Estimated by a model fitted to DFT

face-centered cubic Ni(111) deposited on orthorhombic Ni<sub>3</sub>B(001) by ML-r²SCAN+rVV10 -> work of separation 4.69 J/m²
delafossite PtCoO<sub>2</sub>(0001) deposited on hexagonal MoTe<sub>2</sub>(0001) by ML-r²SCAN+rVV10 (remark: this method failed a lab check: work of separation) -> work of separation 2.25 J/m²
P63/mmc WS2(0001) on Fm-3m Na2O(111) by ML-r²SCAN+rVV10 -> work of separation 0.35 J/m²
P-3m1 Ag2F(01-11) on R32 Ni3Se2(11-20) by ML-r²SCAN+rVV10 -> work of separation 1.86 J/m²
face-centered cubic Ag(100) deposited on monoclinic TaS<sub>3</sub>(10-2) by ML-r²SCAN+rVV10 -> work of separation 0.59 J/m²
cubic HoTl(111) deposited on L12 NbRh<sub>3</sub>(111) by ML-r²SCAN+rVV10 -> work of separation 3.49 J/m²
AgMg(110) deposited on NaF(001) (rock salt type) by ML-r²SCAN+rVV10 (remark: this method failed a lab check: a work of adhesion's change between two substrates) -> work of separation 0.42 J/m²
Al(111) deposited on O-terminated PtCoO<sub>2</sub>(0001) (delafossite type) by ML-r²SCAN+rVV10 (remark: this method has passed no lab check, and failed one on pairs that react) -> work of separation 4.56 J/m²
Cu3Au(111) on HfO2(210) (polar orthorhombic hafnia structure) by ML-r²SCAN+rVV10 (remark: this method failed a lab check: a work of adhesion's change between two substrates) -> work of separation 1.04 J/m²
high-temperature hexagonal BaAl<sub>2</sub>O<sub>4</sub>(0001) deposited on cubic InSb(111)B by ML-r²SCAN+rVV10 -> work of separation 0.76 J/m²
BeSe (100) on Cs2PtCl6 (100) by ML-r²SCAN+rVV10 -> work of separation 0.44 J/m²
Pm-3m SmRh(111) on Fm-3m Ni(111) by ML-r²SCAN+rVV10 -> work of separation 3.35 J/m²
hexagonal TiB<sub>2</sub>(0001) deposited on hexagonal Re(10-10) by ML-r²SCAN+rVV10 -> work of separation 6.05 J/m²
α-Ti<sub>3</sub>SiC<sub>2</sub>(0001) deposited on trigonal BaZnO<sub>2</sub>(0001) by ML-r²SCAN+rVV10 (remark: this method failed a lab check: work of separation) -> work of separation 2.97 J/m²
P-3m1 TiTe2(0001) on C2/m Sc2Si2O7(110) by ML-r²SCAN+rVV10 (remark: this method failed a lab check: work of separation) -> work of separation 0.3 J/m²
orthorhombic Ta<sub>5</sub>B<sub>6</sub>(111) deposited on cubic PbS(100) by ML-r²SCAN+rVV10 (remark: this method failed a lab check: work of separation) -> work of separation 1.98 J/m²